Machine-learning estimates, not calculations

surrogate r²SCAN+rVV10 predicts that Pm$\bar{3}$m Ba$_3$SnO (110) grown on P6$_3$/mmc Nb$_2$GaC (0001) has a work of separation of 1.58 J/m².

surrogate r²SCAN+rVV10 gives a film of trigonal SiTe2 (01-11) on rhombohedral BaSnF6 (10-10) (remark: this method failed a lab check: work of separation) a work of separation of 0.21 J/m².

surrogate r²SCAN+rVV10 gives Pm-3m HfRu(100) on Pmc21 InGaN2(010) [wurtzite (10-10)] (remark: this method failed a lab check: work of separation) a work of separation of 3.34 J/m².

surrogate r²SCAN+rVV10 gives F-43m CuCl(110) on Fddd BaAu2P4(001) a work of separation of 0.77 J/m².

surrogate r²SCAN+rVV10 gives P$\bar{3}$m1 SrMg$_2$N$_2$ (0001) grown on P$\bar{3}$1m InSiTe$_3$ (0001) a work of separation of 0.64 J/m².

surrogate r²SCAN+rVV10 predicts that P6/mmm LaCu$_2$ (0001) grown on Pm$\bar{3}$m CuAu$_3$ (111) has a work of separation of 2.57 J/m².

surrogate r²SCAN+rVV10 gives Imma BaAg$_2$ (112) grown on P$\bar{6}$m2 NbN (10$\bar{1}$0) a work of separation of 1.63 J/m².

surrogate r²SCAN+rVV10 predicts that P6$_2$22 NbSi$_2$ (0001) grown on R$\bar{3}$m KLaS$_2$ (0001) (remark: this method failed a lab check: work of separation) has a work of separation of 0.3 J/m².

surrogate r²SCAN+rVV10 gives Pnma SrZnO$_2$ (100) grown on Pnnm Bi$_2$O$_2$S (110) a work of separation of 0.66 J/m².

surrogate r²SCAN+rVV10 predicts that Pm$\bar{3}$m Pd$_3$Sn (111) grown on Fd$\bar{3}$m YNi$_2$ (111) has a work of separation of 3.22 J/m².

surrogate r²SCAN+rVV10 predicts that Pnma TiB(101) on Pnma TiSi(001) has a work of separation of 3.33 J/m².

surrogate r²SCAN+rVV10 gives P-6m2 WN(10-10) on R-3m RbErS2(0001) (remark: this method failed a lab check: work of separation) a work of separation of 0.36 J/m².

surrogate r²SCAN+rVV10 predicts that Na (110) on Ta$_3$N$_5$ (110) (remark: this method failed its lab check) has a work of separation of 1.04 J/m².

surrogate r²SCAN+rVV10 gives R32 Ni3Se2(10-11) on P63/mmc Zr2InN(0001) a work of separation of 3.47 J/m².

surrogate r²SCAN+rVV10 predicts that Pbcn Mo2C(111) on Pmc21 AlGaN2(110) [wurtzite (10-10)] (remark: this method failed a lab check: work of separation) has a work of separation of 2.67 J/m².

surrogate r²SCAN+rVV10 gives P4/mmm MnIr (112) grown on P6$_3$/mmc Mg (0001) a work of separation of 2.94 J/m².